Machine-learning estimates, not calculations

## F-43m BeSe(111)A on Fm-3m ZrO2(111)
surrogate r2SCAN+rVV10 results
work of separation: 1.7 J/m^2